Estimates, from a fitted model

For each compound: ML-estimated highest phonon frequency [cm⁻¹]; ML-estimated total thermal conductivity [W/m·K]; ML-estimated Debye temperature [K]
CsTbMnSe<sub>3</sub> [Cmcm], 230, 0.91, 170
P2Pd3S7.99O0.01, 740, 3.13, 184
B0.368Bi0.552O, 1100, 2.59, 241
Ba2FeGdO5, 700, 2.21, 346
Cs<sub>2</sub>GeH<sub>6</sub>, 1800, 1.16, 169
Li<sub>2</sub>ReF<sub>6</sub>, 670, 2.06, 361
LiNb(SeO<sub>3</sub>)<sub>3</sub>, 940, 1.48, 330
YLiS<sub>2</sub>, 330, 3.29, 353
Ni0.02Zr0.98SiO4, 1000, 12.0, 726
ScPdP, 350, 5.4, 393
GaAs<sub>0.56</sub>P<sub>0.44</sub>, 360, 18.5, 378
Ba<sub>0.76</sub>Sr<sub>0.24</sub>MoO<sub>4</sub>, 900, 3.01, 305
Bi<sub>0.04</sub>Cr<sub>8.96</sub>Te<sub>2</sub>, 300, 5.2, 334
LuAsSe4, 280, 1.52, 191
K3YSe2O9, 900, 1.62, 326
C<sub>8</sub>H<sub>6</sub>CuN<sub>4</sub>O<sub>6</sub>S<sub>2</sub> [P-1], 3300, 2.54, 275